At the ML-r2SCAN+rVV10 with HSE06 band edges level, rhombohedral Ti8C5 (0001) deposited on cubic C (100) (remark: this method failed a lab check) shows an electron Schottky barrier of 4.21 eV.

According to ML-HSE06 + spin-orbit coupling, AlSb/In0.25Ga0.75As0.4375Sb0.5625 on InP(001) (remark: this method failed a lab check) has an electron barrier from AlSb into In0.25Ga0.75As0.4375Sb0.5625 of -0.45 eV.